tetragonal Ru2Ti3Sc (P4/mmm, No. 123) was studied in ML-DFT-r2SCAN, where its formation energy equals -0.5 eV per atom.
Within ML-DFT-HSE06, trigonal Cd3Sc3NaK2Cl18 (P-31c, No. 163) is found to have an estimated band gap of 5.2 eV.
A (114) slab of tetragonal Pt3Mg (I4/mmm, No. 139) was studied in ML-r²SCAN+rVV10, where its surface energy equals 2.0 J/m².
Within ML-r²SCAN+rVV10, tetragonal Hf2Pt2GeCu (P-4m2, No. 115) is found to have an estimated band gap of 0.0 eV.
amorphous lanthanum hafnium oxide (La0.6Hf0.4O1.7) was studied in ML-r²SCAN+rVV10 (remark: a learned potential made the glass), where its Young's modulus equals 97 GPa.
Within ML-DFT-r2SCAN, a neutral V(Ho) center in orthorhombic Ga3Co2Ho (Cmcm, No. 63) (in the holmium-rich limit) is found to have a formation energy of 3.2 eV.
Within ML-DFT-r2SCAN, rhombohedral AlCo6Ta6 (R-3m, No. 166) is found to have a plasma frequency of 2.1 eV.
Within ML-DFT-r2SCAN, Ca3Sn2NF11 (P-1) (at 300 K) is found to have an isotopically pure lattice thermal conductivity of 1.7 W/(m K).
Within ML-DFT-r2SCAN, triclinic Rh2MgSe4 (P-1, No. 2) is found to have an electronic permittivity of 17.
A neutral V(O) center in triclinic Fe4O11P2 (P-1, No. 2) (in the oxygen-rich limit) was studied in ML-r²SCAN+U, where its formation energy equals 3.5 eV.
Within ML-r²SCAN+rVV10, 2L-ScAgP2S6 (remark: this method failed a lab check) is found to have a work of separation of 0.24 J/m².
Within ML-r²SCAN+rVV10, trigonal Mg3Te2Se (P-3m1, No. 164) is found to have an electron effective mass of 0.3 electron masses.
the VRh3/AlN(000-1) contact was studied in ML-DFT-r2SCAN, where its interface energy equals 2.2 J/m².
monoclinic C2H3BF4LiN (P21/c, No. 14) was studied in ML-DFT-HSE06, where its estimated band gap equals 8.5 eV.
LaYO3/BaSn0.5Ge0.5O3 on NdScO3(001) was studied in an ML model of a dielectric-dependent hybrid + spin-orbit coupling (remark: this method failed a lab check), where its hole barrier from the first layer into the second equals 0.2 eV.
Within ML-r²SCAN+rVV10, monoclinic ScCe2K3Te6 (C2/m, No. 12) is found to have a formation energy of -1.6 eV per atom.
A N(Se) center in trigonal HfSe2 (P-3m1, No. 164) was studied in ML-r²SCAN+rVV10 with HSE06 band edges (remark: further charges may be stable), where its transition level above valence band (0/-1) equals 0.0 eV.
Within ML-r²SCAN+rVV10 with HSE06 band edges, Zn(0001) on BiOCl(001) (matlockite structure) is found to have an electron barrier of 0.0 eV.
HoIrGe (P-62m) was studied in ML-DFT-r2SCAN, where its bulk modulus equals 155 GPa.
Within ML-DFT-r2SCAN, amorphous Hf40La31Ti24Y5 oxide (remark: a learned potential made the glass) is found to have a static dielectric constant of 22.
a Ge0.96875Si0.03125/ZnSe0.5S0.5 heterostructure, (001) orientation, at the in-plane lattice constant of ZnSe was studied in ML-HSE06 + spin-orbit coupling (remark: this method failed a lab check), where its hole barrier from the first layer into the second equals 1.7 eV.
The (11-20) surface of SmZrN2 (R-3m) was studied in ML-DFT-r2SCAN, where its work function equals 2.1 eV.
Within ML-DFT-r2SCAN, the a-SiO2/a-HfO2 interface with Nd–W oxide interlayer (cation ratio 50:50) (remark: a learned potential made the glass; this method failed a lab check; the HfO2 is largely crystalline) is found to have a threshold shift of -0.35 V.
Within ML-r²SCAN+rVV10, the Sn(100)–RhSi(110) (FeSi structure) interface (remark: this method failed a lab check) is found to have a work of separation of 1.6 J/m².
Yb3Ge5 on In2AsP(110) was studied in ML-r²SCAN with HSE06 band edges (remark: this method failed a lab check), where its electron barrier equals -0.2 eV.
Within ML-DFT-r2SCAN, Ca5Sb3 on In2AsP(110) is found to have an interface energy of -0.4 J/m².
Within ML-r²SCAN with hybrid band edges, a-BScO3/1L-WS2 (remark: a learned potential made the glass; this method failed a lab check) is found to have an electron barrier of 2.4 eV.
Within ML-DFT-r2SCAN, hexagonal DyHf6Si4Ni8Pt2 (P-6m2, No. 187) is found to have a phonon-limited resistivity at 300 K of 80 μΩ cm.
Within ML-r²SCAN+rVV10, orthorhombic Pt3La2Si (Pmm2, No. 25) is found to have a formation energy of -1.2 eV per atom.
a NaTaO3/Na0.5K0.5NbO3 heterostructure, (001) orientation, at the in-plane lattice constant of PbSnO3 was studied in an ML model of a dielectric-dependent hybrid + spin-orbit coupling (remark: this method failed a lab check), where its electron barrier from the first layer into the second equals -0.9 eV.
Within ML-DFT-r2SCAN, tetragonal Zn8Rh4Mg (I4/mmm, No. 139) (remark: without LO-TO splitting) is found to have a highest zone-center phonon of 276 cm⁻¹.
Within ML-DFT-r2SCAN, monoclinic Mn4Fe5Te3O18 (C2/c, No. 15) is found to have an electron effective mass of 5 electron masses.